Estimated by a model fitted to DFT

crystal & functional & work of separation [J/m²] \\
\hline
cubic Si(100)/rhombohedral SbI3(0001) & ML-predicted r²SCAN+rVV10 & 0.7 \\
Fm-3m Ca(100) on Fd-3m LaRu2(100) & ML-predicted r²SCAN+rVV10 & 2.1 \\